# Predictions of a model fitted to DFT for possibly hypothetical materials (not first-principles results)

Compound  Space group  Functional  Remark  Result
cadmium selenide/In$_{0.625}$Al$_{0.375}$As$_{0.8125}$Sb$_{0.1875}$ heterostructure on Zn$_{0.5}$Cd$_{0.5}$Te(001)  -  ML-HSE06 + spin-orbit coupling  this method failed a lab check  conduction band step from the first layer to the second layer 0.14 eV
orthorhombic CHf$_3$Si$_2$  No. 47  ML-DFT (r2SCAN)  -  estimated bandgap 0.00 eV